Crystal  Symmetry  Theory  Static k value
rhombohedral CaBi₂ZrO₆  R3  ML-r2SCAN meta-GGA  32.1
rhombohedral KNbO₃  R3c  ML-r2SCAN meta-GGA  37.6
tetragonal Li₄MnCr₂CoO₈  P4/mmm  ML-r2SCAN, with HSE06's ε∞  15.1
Ba2CaSi6O12N2  P-3  ML-r2SCAN meta-GGA  9.2
monoclinic K₂NaCa₉TaNb₂O₁₈  C2/c  ML-r2SCAN meta-GGA  14.8
rhombohedral Cs₄HgNi₃F₁₂  R3̄m  ML-r2SCAN+U and HSE06  6.9
tetragonal Ti₃GeO₈  I4̄2m  ML-r2SCANh  40.6
rhombohedral LaAg₃S₃  R3̄  ML-r2SCAN meta-GGA  15.6
orthorhombic SnO(SeO₄)  Pnma  ML-HSE06 hybrid DFT  7.7
trigonal Y₃AlCdO₇  P3₂  ML-r2SCANh  15.7
tetragonal Ca₅Al₆N₄O₂₄  I4₁22  ML-HSE06 hybrid DFT  7.6
monoclinic RbCuGaF₆  C2  ML-r2SCAN meta-GGA  6.09
tetragonal Cs₄Li₂MgHfAs₄  I4̄2m  ML-r2SCAN and r2SCAN+rVV10  11.0
rhombohedral Mg₂GaAsO₆  R3  ML-r2SCAN meta-GGA  11.1
LaGaO3  Pnma  ML-r2SCAN, with HSE06's ε∞  25.8
orthorhombic Ta₃Fe₂O₇  Cmc2₁  ML-r2SCAN+U and HSE06  20.6
tetragonal CaScCF  P4₂/mmc  ML-r2SCAN meta-GGA  37.8
triclinic Cd(As₅H₃O₂N₂)(N₃)  P1̄  ML-r2SCAN+D4  7.2
Sc2(TeO3)3  Pnma  ML-r2SCAN meta-GGA  15.3
monoclinic In₄Fe₃Mo₉O₃₆  P2₁/c  ML-r2SCAN meta-GGA  8.3
monoclinic BaIn₂As₂  P2/m  ML-r2SCAN and r2SCAN+rVV10  19.3
Pr2Si2O7  P-1  ML-r2SCAN, with HSE06's ε∞  13.2
AgB5Se4S4  P-42m  ML-r2SCAN meta-GGA  7.8
monoclinic Mg₃Al₃CuAg₂Te₉  P2₁  ML-r2SCAN+rVV10 and PBEsol  9.3
rhombohedral Ba₉AlIn₃Bi₂O₁₈  R3̄c  ML-r2SCAN meta-GGA  22.1
tetragonal Ba₂CrMoO₆  I4/mmm  ML-r2SCAN+U and HSE06  24.4
monoclinic Cu(SH)₂·H₂S  Cc  ML-r2SCAN meta-GGA  6.8
monoclinic Y₂NiSe₂S₂  P2₁  ML-r2SCAN meta-GGA  20.6
BaMgZnO3  P21/c  ML-r2SCAN meta-GGA  13.4
orthorhombic K₂Te₃  Cmc2₁  ML-HSEsol  13.0
orthorhombic LiCdVO₄  Pnma  ML-r2SCAN+U and HSE06  11.5
triclinic Ca₈Cr₃RhV₄O₂₄  P1̄  ML-r2SCAN+U, with HSE06's ε∞  50.5